Machine-learning estimates.

According to ML-DFT (r2SCAN), Ca2SbH [Cmcm] has an estimated electronic band gap of 1.02 eV.
According to ML-r2SCAN+rVV10, CaHgBr2 [R-3m] has an estimated electronic band gap of 3.47 eV.
At the ML-r2SCAN+rVV10 level, LiSc₂Pt₂ [P4/mbm] shows an estimated electronic band gap of 0.00 eV.
At the ML-DFT (r2SCAN) level, NaAuIn₃Sn [Cmcm] shows an estimated electronic band gap of 0.00 eV.
According to ML-r2SCAN+rVV10, Ag2HgGeTe4 [P-42c] has an estimated electronic band gap of 0.00 eV.
At the ML-DFT (r2SCAN) level, TaNb4Zn [P4/mmm] shows an estimated electronic band gap of 0.00 eV.
At the ML-DFT (r2SCAN) level, Gd₂NiRh₅ [Pbam] shows an estimated electronic band gap of 0.00 eV.
According to ML-DFT (r2SCAN), Nb3Al2V5Cr6Pd4 [P-1] has an estimated electronic band gap of 0.00 eV.